PrB2O4Br [P-1] | ML-HSE06 | electronic part of the relative permittivity (εel): 3.22
NH4NaNbO3F·H2O [Pc, #7] | ML-HSE06 | electronic part of the relative permittivity (εel): 2.70
ZnB2Te4 [I-4, #82] | ML-r²SCAN | electronic part of the relative permittivity (εel): 9.2
TiMg3Ca6Li2S12 [P1, #1] | ML-r²SCAN | r2SCAN electronic dielectric constant: 5.18